These calculated values have been blurred a little, so none is exact

Crystal & Space group & Case & Theory & Remark & Transition level above valence band (0/-2) [eV] \\
\hline
o-HfO2 & Pca21 & Al-on-Hf substitution and substitutional Al on the Hf site side by side & approximate HSE06 & the host may rearrange around Al_Hf–Al_Hf(0) & 2.04 \\